Estimates for ideal, clean interfaces

{"formula": "I4/mmm TiH2(101) on Pnma BaCO3(001)", "xc": "ML-r2SCAN+rVV10", "remark": "this method failed a lab check: work of separation", "work per unit area to separate the interface into two free surfaces [J/m2]": 0.4}
{"formula": "Fm-3m ErSb(100) on Fm-3m GeTe(110)", "xc": "ML-r2SCAN+rVV10", "remark": "this method failed a lab check: work of separation", "work per unit area to separate the interface into two free surfaces [J/m2]": 0.6}
{"formula": "film of Nb₃Sn (110) on K₃Bi (0001)", "xc": "ML-r2SCAN+rVV10", "remark": "this method failed a lab check: work of separation", "work per unit area to separate the interface into two free surfaces [J/m2]": 0.9}
{"formula": "R-3m NaTmS2(10-14) on I4/mmm Sr3Ti2O7(001)", "xc": "ML-r2SCAN+rVV10", "work per unit area to separate the interface into two free surfaces [J/m2]": 1.3}
{"formula": "film of MoSi₂ (001) on NiAs (10-10)", "xc": "ML-r2SCAN+rVV10", "work per unit area to separate the interface into two free surfaces [J/m2]": 1.9}
{"formula": "film of ZrRu (100) on ThGe (100)", "xc": "ML-r2SCAN+rVV10", "work per unit area to separate the interface into two free surfaces [J/m2]": 3.8}
{"formula": "film of CaTe (100) on rhombohedral MoS₂ (0001)", "xc": "ML-r2SCAN+rVV10", "work per unit area to separate the interface into two free surfaces [J/m2]": 0.3}
{"formula": "film of orthorhombic BaTiO₃ (100) on cubic GeTe (100)", "xc": "ML-r2SCAN+rVV10", "work per unit area to separate the interface into two free surfaces [J/m2]": 0.9}
{"formula": "film of Pt₂Si₃ (10-10) on tetragonal YSi₂ (001)", "xc": "ML-r2SCAN+rVV10", "work per unit area to separate the interface into two free surfaces [J/m2]": 2.1}
{"formula": "film of BaCeO₃ (010) on CaBr₂ (010)", "xc": "ML-r2SCAN+rVV10", "work per unit area to separate the interface into two free surfaces [J/m2]": 0.6}
{"formula": "C2/m TaSb2(001) on P63/mmc Ti3Al(0001)", "xc": "ML-r2SCAN+rVV10", "work per unit area to separate the interface into two free surfaces [J/m2]": 3.6}
{"formula": "film of CoAl (110) on perovskite CaSnO₃ (100)", "xc": "ML-r2SCAN+rVV10", "remark": "this method failed a lab check: work of separation", "work per unit area to separate the interface into two free surfaces [J/m2]": 2.4}